Output of a DFT surrogate for materials that may not exist (not simulated directly)

tetragonal SrRhGa6 (#123), neutral Rh monovacancy, Rh-rich chemical potentials by ML-DFT (r2SCAN) => formation energy 2.5 eV